Pd3IrZn20 (P2_13) by ML-DFT (r2SCAN) → ħω_p 3.91 eV